Source of all values: a machine-learned model estimating the named method's output, not calculations or measurements. Some random noise has been added.

Turning to C at a site normally held by Si in the first coordination shell of substitutional Ni in silicon, the surrogate HSE06 complex binding energy (sum of the two neutral formation energies minus that of the neutral pair) amounts to 0.3 eV.
In the case of a layer of Sr(111) on a substrate of V2C(111) (ζ-Fe2N structure) with 1.1e15 atoms/cm² of B sandwiched between them (remark: not checked against measurements), the relaxed separation work from surrogate r2SCAN is 2.4 J/m2.
For the work of adhesion (energy per area to part the interface into relaxed surfaces, leaving the impurity where the energy is lower) of Cu(001) deposited over 8.4 atoms/nm² of N on TiSi-ended Ti5Si3(0001) (Mn5Si3 structure) (remark: this method has passed no lab check, and failed one on pairs that react), surrogate r2SCAN+rVV10 yields 1.34 J/m².
If you need the association energy (energy released on pairing, with all species neutral) for O at a site normally held by Ge next to the O_Ge substitutional defect in germanium, surrogate HSE06 gives 1.5 eV.
Our surrogate HSE06 estimate of the pair binding energy (neutral charge states, negative if unbound) for the first-neighbour pair formed by F substituting for Ge and a single W atom replacing Ge in germanium is 2.22 eV.
The segregation energy (negative when the best interface site is more stable than a site inside the semiconductor) for interstitial Ni sitting between the CoSi film and the Si(110) surface (remark: an idealized interface), according to surrogate r2SCAN, is -1.8 eV.
